## amorphous SiO2/HfO2 with an oxide layer of 75% Tm and 25% Ge
ML-r²SCAN results
remark: a learned potential made the glass; this method failed a lab check; the HfO2 is largely crystalline
threshold shift: -0.220 V